ML estimates

Task: estimate the ML-r2SCAN result for Na2Y2Cd3Se2S5 (space group C222_1).
Answer: electronic permittivity 5.5

Task: estimate the ML-r2SCAN result for LiBeN (space group P21/c).
Answer: electronic permittivity by r2SCAN 4.1

Task: estimate the ML-r2SCAN result for CaHf2O5 (space group P21/c).
Answer: electronic permittivity by r2SCAN 4.1

Q: What does ML-HSE06 give for LaMg2TaN4 (space group Pmn2_1)?
A: The electronic permittivity is 5.1.

Q: What does ML-r2SCAN give for MoO2(SeO3) (space group P21/m)?
A: The electronic permittivity is 4.4.

Q: What does ML-r2SCAN give for CaSn(VO4)2 (space group C2/m)?
A: The electronic permittivity by r2SCAN is 3.6.

Task: estimate the ML-r2SCAN result for CdIn2Se4 (space group I-4).
Answer: electronic permittivity by r2SCAN 6.7

Task: estimate the ML-HSE06 result for CaNb(AsO4)2 (space group C2/m).
Answer: electronic permittivity 3.4

Q: What does ML-r2SCAN give for Nd4Al6O15 (space group C2/c)?
A: The electronic permittivity is 3.4.

Q: What does ML-HSE06 give for BiFeO3 (space group C2/c)?
A: The electronic permittivity is 6.2.

Task: estimate the ML-r2SCAN result for DyGe4As2P2Os2W (space group P-1).
Answer: electronic permittivity 21

Task: estimate the ML-HSE06 result for CaTe6O13 (space group P-1).
Answer: electronic permittivity 4.3

Q: What does ML-r2SCAN give for Au2B2Se3S (space group C2)?
A: The electronic permittivity is 10.

Task: estimate the ML-r2SCAN result for CaSrLa4O8 (space group Pmc2_1).
Answer: electronic permittivity by r2SCAN 4.1

Q: What does ML-HSE06 give for HoHS (space group P3)?
A: The electronic permittivity is 6.5.

Task: estimate the ML-HSE06, on the structure from r2SCAN+U result for CuWO4 (space group P-1).
Answer: electronic permittivity 4.5

Q: What does ML-r2SCAN give for CuZnPdF6 (space group P-1)?
A: The electronic permittivity by r2SCAN is 3.1.

Q: What does ML-HSE06 give for Rb5YbTlI8 (space group I4/mmm)?
A: The electronic permittivity is 3.1.

Q: What does ML-r2SCAN give for Ga5Sb3S3 (space group Pmm2)?
A: The electronic permittivity by r2SCAN is 9.

Task: estimate the ML-HSE06, on the structure from r2SCAN+U+rVV10 result for Zn2Ni3O8 (space group P6_3mc).
Answer: electronic permittivity 7.7

Task: estimate the ML-HSE06, on the structure from r2SCAN+rVV10 result for MgAlON (space group P3m1).
Answer: electronic permittivity in HSE06 3.5

Task: estimate the ML-HSE06 result for CaCoAs2O7 (space group P42_12).
Answer: electronic permittivity 3.1

Q: What does ML-PBE0 give for LaZrNbO6 (space group P21/c)?
A: The electronic permittivity is 4.2.

Task: estimate the ML-HSE06 result for Ag4HfSe4 (space group I-42m).
Answer: electronic permittivity 6.1

Task: estimate the ML-r2SCAN result for Nb2SeO6 (space group P21/c).
Answer: electronic permittivity 5.4

Q: What does ML-r2SCAN and r2SCAN+rVV10 give for Cu3TaTe4 (space group I-42m)?
A: The electronic permittivity is 11.

Task: estimate the ML-HSE06 result for BaAl2H8 (space group R-3m).
Answer: electronic permittivity 3.1

Task: estimate the ML-HSE06 result for CaAgLaF6 (space group P4_2nm).
Answer: electronic permittivity 2.2

Task: estimate the ML-r2SCAN result for K3AgCl4O16 (space group Pnnn).
Answer: electronic permittivity by r2SCAN 2.3

Q: What does ML-r2SCAN and r2SCAN+rVV10 give for BaMgTe2 (space group Pnma)?
A: The electronic permittivity is 6.2.

Q: What does ML-HSE06 give for MnTiF6 (space group P-1)?
A: The electronic permittivity is 2.4.

Task: estimate the ML-HSE06 result for B10H6CaN4O4 (space group I4_1/amd).
Answer: electronic permittivity 2.8